formula; functional; result
Li₃Sb(111)/tetragonal GeO₂(100) heterojunction; ML-r²SCAN+rVV10 with HSE06 band edges; valence band offset Ev(Li₃Sb) − Ev(GeO₂) 4.07 eV
YAlO₃(100)/trigonal SiO₂(101̄1) heterojunction, fit 2; ML-r²SCAN+rVV10 with HSE06 band edges; valence band offset Ev(YAlO₃) − Ev(SiO₂) 1.24 eV